Machine-learning estimates, not calculations

{"formula": "bcc W (110) on top of Ni3Sn4 (100)", "xc": "ML-estimated r²SCAN+rVV10", "work of interfacial separation [J m⁻²]": 3.5}
{"formula": "LaNi2 (100) on top of Os (10-11)", "xc": "ML-estimated r²SCAN+rVV10", "work of interfacial separation [J m⁻²]": 4.3}
{"formula": "F-43m SiC(110) on Fm-3m MnS(100)", "xc": "ML-estimated r²SCAN+rVV10", "work of interfacial separation [J m⁻²]": 1.2}
{"formula": "Ti3SiC2 (0001) on top of Pd4Se (001)", "xc": "ML-estimated r²SCAN+rVV10", "work of interfacial separation [J m⁻²]": 5.1}
{"formula": "Zr2Se (110) on top of CuInSe2 (110)", "xc": "ML-estimated r²SCAN+rVV10", "remark": "this method failed a lab check: work of separation", "work of interfacial separation [J m⁻²]": 2.2}
{"formula": "cubic GeTe (100) on top of ScNiBi (100)", "xc": "ML-estimated r²SCAN+rVV10", "work of interfacial separation [J m⁻²]": 1.7}
{"formula": "ThN (100) on top of ferroelectric orthorhombic HfO2 (100)", "xc": "ML-estimated r²SCAN+rVV10", "remark": "this method failed a lab check: work of separation", "work of interfacial separation [J m⁻²]": 2.5}
{"formula": "Fm-3m Au(110) on R32 Ga7Te10(01-12)", "xc": "ML-estimated r²SCAN+rVV10", "remark": "this method failed a lab check: work of separation", "work of interfacial separation [J m⁻²]": 1.2}
{"formula": "AlSb (100) on top of Ca2AsI (10-14)", "xc": "ML-estimated r²SCAN+rVV10", "work of interfacial separation [J m⁻²]": 1}
{"formula": "ZrTe3 (10-1) on top of Zr5Al3C (10-10)", "xc": "ML-estimated r²SCAN+rVV10", "work of interfacial separation [J m⁻²]": 1.8}
{"formula": "PdCoO2 (0001) on top of rhombohedral GeTe (11-20)", "xc": "ML-estimated r²SCAN+rVV10", "remark": "this method failed a lab check: work of separation", "work of interfacial separation [J m⁻²]": 3}
{"formula": "Fm-3m Al(100) on Fm-3m YH2(111)", "xc": "ML-estimated r²SCAN+rVV10", "work of interfacial separation [J m⁻²]": 1.5}
{"formula": "Y (0001) on FeB-type ZrSi (111)", "xc": "ML-estimated r²SCAN+rVV10", "remark": "this method has passed no lab check, and failed one on pairs that react", "work of separation (WoS) [J m⁻²]": 2.6}
{"formula": "Rh (111) on top of CaAgP (0001)", "xc": "ML-estimated r²SCAN+rVV10", "remark": "this method failed a lab check: work of separation", "work of interfacial separation [J m⁻²]": 1.8}
{"formula": "YAg (110) on top of PdCoO2 (01-12)", "xc": "ML-estimated r²SCAN+rVV10", "work of interfacial separation [J m⁻²]": 3.2}
{"formula": "HfGe2 (010) on top of PtP2 (100)", "xc": "ML-estimated r²SCAN+rVV10", "remark": "this method failed a lab check: work of separation", "work of interfacial separation [J m⁻²]": 2.8}